the InAlP$_2$(001)/La$_5$Si$_3$ interface was studied in ML-DFT (r2SCAN), where its interfacial energy γ equals -1.40 J m-2. Within ML-DFT (r2SCAN), Au$_3$Sc deposited on amorphous ZrO$_2$ (remark: a learned potential made the glass; this method failed a lab check) is found to have an effective work function of 3.97 eV. Within ML-DFT (r2SCAN), amorphous 67.5TiO$_2$-32.5La$_2$O$_3$ (mol%) (remark: a learned potential made the glass) is found to have a low-frequency dielectric constant of 24.9. Within ML-HSE06 + SOC, CdSe/Hg$_{0.125}$Cd$_{0.875}$Se grown on ZnTe(001) (remark: this method failed a lab check) is found to have a ΔE$_c$ (Hg$_{0.125}$Cd$_{0.875}$Se relative to CdSe) of -0.17 eV. HfTa$_7$Ga$_3$Sb$_5$Ir$_6$Rh$_2$ in P$\bar{1}$, triclinic was studied in ML-hybrid DFT (HSE06), where its estimated energy gap equals 1.01 eV. InS in C2/m, monoclinic was studied in ML-r2SCAN+rVV10, where its effective mass (holes) equals 0.52 mₑ. a Ni(111)/CoSi(001) (FeSi structure) stack was studied in ML-r2SCAN+rVV10 (remark: this method failed a lab check), where its interface separation energy equals 4.07 J m-2. Ag$_5$CuAl$_6$ in Immm, orthorhombic was studied in ML-DFT (r2SCAN), where its bulk modulus B$_0$ equals 105 GPa. A (001)-oriented surface of In$_3$AgSb$_2$Se$_2$ in P$\bar{4}$m2, tetragonal was studied in an ML model of the study of adsorption in HSE06 (starting from r2SCAN+rVV10's structures), where its hybrid-DFT (HSE06) adsorption energy for *O equals 2.12 eV. Within ML-r2SCAN+rVV10 with HSE06 band edges, a CaSnF$_6$(01$\bar{1}$2)/AlSb(110) junction is found to have a ΔE$_v$ (CaSnF$_6$ relative to AlSb) of -6.58 eV. Within ML-r2SCAN+rVV10, Eu2Y2HfSn3Te17Pb7 in P-1 is found to have an estimated energy gap of 0.24 eV. Cs2BaInAs5 in I4/mmm was studied in ML-DFT (r2SCAN), where its ε$_{elec}$ from r2SCAN equals 7.28.